Estimates, from a fitted model

# ML-estimated E_g [eV]; ML-estimated high-frequency dielectric constant; ML-estimated rigidity modulus [GPa]; ML-estimated compression modulus [GPa]
Rb3BiO (P63/mmc): 0.60 5.8 10 19
Na2GaSbSe4: 1.77 6.8 12 26
SrAgClS3: 2.25 4.94 16 37
Cs0.7K0.3ZnAs: 1.08 8.1 21 31
Fe5O7Br: 1.90 5.5 42 110
AlLu3S6: 3.14 5.6 34 79
AgPSe2: 1.89 10.1 14 38
cubic Cs2IrI6 (Fm-3m): 1.45 4.74 6.1 12
TbScPb3O6: 2.84 5.5 35 71
K2SnSb0.02As1.98S6: 1.88 5.6 12 22
CuGa0.2Cr0.8O2: 2.99 5.8 60 160
cubic Cu0.92Zn0.08O (Fm-3m): 1.55 7.2 34 140
cubic NaAg3SbSe4 (P-43m): 1.32 8.5 10 34
ScIn3Al2Se9: 2.10 6.2 17 33
K2VCl3O11: 3.48 2.75 10 17
K4Mg(NiS3)2: 1.26 4.26 13 28
In2FeO4: 1.98 4.15 54 160
Nb2Bi9W3S27: 1.07 11.8 22 36
monoclinic Sr2PrTaO6 (P2_1/c): 4.35 4.12 65 130
Pb0.91Sn0.09Se (Fm-3m): 0.12 24.5 26 52
SrAg2SnS4: 1.59 6.1 16 40
rhombohedral Na0.02Ag0.98InO2 (R-3m): 2.63 4.74 33 130
SrEuTlSe3: 1.39 7.4 19 38
Fe0.06Ga1.94O3: 4.40 3.61 80 190
TlGdGeSe4: 1.81 7.8 15 31
V2CuSO8: 1.96 4.00 34 60
CsI3Cd: 3.25 3.87 6.6 14
Li3.9Mn1.1TeO6: 2.95 3.35 56 100
Cs2NaInBr6: 3.53 3.09 9 18
NaHoSe2: 3.11 5.3 27 42
RbAgTe: 1.40 6.1 14 24
CsPtF3: 2.59 3.00 13 39